Output of a DFT surrogate for materials that may not exist:

Q: What does ML-r2SCAN+rVV10 give for monoclinic Ba3Sr2MgS6 (C2/m)?
A: The hole effective mass is 1.11 m₀.

Task: estimate the ML-r2SCAN+rVV10 result for R-3 Ba2BiSbO6(10-14) on I-42d ZnSnAs2(110) (remark: this method failed a lab check).
Answer: work of separation per unit area 1.05 J m⁻²

Q: What does ML-DFT-r2SCAN give for trigonal Ho30In4BCBi18 (P31m)?
A: The bulk modulus B is 62 GPa.

Q: What does ML-DFT-r2SCAN give for the (114) tetragonal Pr6Zn5 surface (I4/mmm)?
A: The E_surf is 0.99 J m⁻².

Q: What does ML-r2SCAN with HSE06 band edges give for a Nb monovacancy (V_Nb) in orthorhombic Nb2Ni3S8 (Pbam) (remark: further charges may be stable)?
A: The charge-state transition level (0/-1) referenced to the VBM is 0.74 eV.

Task: estimate the ML-DFT-r2SCAN result for cubic lanthanum oxide (La2O3) (Ia-3).
Answer: average linear thermal expansivity at T = 300 K 7.5 ×10⁻⁶ K⁻¹

Q: What does ML-r2SCAN+rVV10 give for glassy yttrium niobium oxynitride (Y0.89Nb0.11O1.151N0.306) (remark: a learned potential made the glass)?
A: The density ρ is 5.12 g/cc.

Task: estimate the ML model of the study of a defect (r2SCAN, against HSE06's band edges) result for a H interstitial (H_i) in triclinic NaBiSiO5 (P-1) (remark: further charges may be stable).
Answer: defect formation energy for a midgap Fermi level, minimized over the allowed atomic chemical potentials -0.20 eV

Task: estimate the ML-r2SCAN+rVV10 result for Sr4Sb2SiSe11 (Cmc21).
Answer: hole effective mass 1.52 m₀

Task: estimate the ML-r2SCAN+rVV10 result for Fm-3m MgS(100) on R-3m NaInS2(10-14) (remark: this method failed a lab check).
Answer: work of separation per unit area 0.72 J m⁻²

Q: What does ML-DFT-r2SCAN give for orthorhombic Bi3PdGe2O11 (Pnnn)?
A: The bulk modulus B is 129 GPa.

Task: estimate the ML-DFT-r2SCAN result for CaZr3N4 (R-3m).
Answer: modulus of rigidity (G) 151 GPa